Estimates for ideal, clean interfaces

According to ML-predicted r2SCAN+rVV10, La₄Ti₃O₁₂(0001) with a Pd₂Si(112̄1) overlayer (remark: this method failed a lab check: work of separation) has a work of separation of 1.23 J/m².
At the ML-predicted r2SCAN+rVV10 level, Zr₅Te₆(101̄1) with a CoGe(001) overlayer shows a work of separation of 1.99 J/m².
According to ML-predicted r2SCAN+rVV10, TiPtGe(110) with a SrAs(101̄0) overlayer has a work of separation of 2.11 J/m².
At the ML-predicted r2SCAN+rVV10 level, ThIr₅(101̄0) with a Pt(110) overlayer shows a work of separation of 4.6 J/m².
At the ML-predicted r2SCAN+rVV10 level, I4/m Ta4N5(001) on I41/amd Mo2N(001) shows a work of separation of 2.66 J/m².
According to ML-predicted r2SCAN+rVV10, SrCuAs(0001) with a Ni₃B(010) overlayer (remark: this method failed a lab check: work of separation) has a work of separation of 2.1 J/m².
According to ML-predicted r2SCAN+rVV10, Ta₂N(112̄1̄) with a Hf(101̄1) overlayer has a work of separation of 5.29 J/m².
At the ML-predicted r2SCAN+rVV10 level, RuSi(100) with a HoTe(100) overlayer (remark: this method failed a lab check: work of separation) shows a work of separation of 2.1 J/m².
According to ML-predicted r2SCAN+rVV10, Sb₂Te₃(0001) with an Y₂C(0001) overlayer (remark: this method failed a lab check: work of separation) has a work of separation of 1.98 J/m².
At the ML-predicted r2SCAN+rVV10 level, CaS(100) with a ZnCN₂(100) overlayer shows a work of separation of 0.62 J/m².
At the ML-predicted r2SCAN+rVV10 level, perovskite CaSnO₃(010) with a Cu₃VSe₄(100) overlayer shows a work of separation of 1 J/m².
According to ML-predicted r2SCAN+rVV10, Pm-3m SrMg(110) on P-6m2 ZrTe(10-10) has a work of separation of 1.09 J/m².
According to ML-predicted r2SCAN+rVV10, Na₂Se(111) with a Ba₃V₂O₈(0001) overlayer has a work of separation of 0.58 J/m².
At the ML-predicted r2SCAN+rVV10 level, AlN(0001)A with a Nb₂AlC(0001) overlayer (remark: this method failed a lab check: work of separation) shows a work of separation of 4.35 J/m².
At the ML-predicted r2SCAN+rVV10 level, Ti₂Se(010) with an AlTi₄N₃(0001) overlayer shows a work of separation of 3.59 J/m².
At the ML-predicted r2SCAN+rVV10 level, Ni₃Sn₄(100) with a Pb(110) overlayer shows a work of separation of 2 J/m².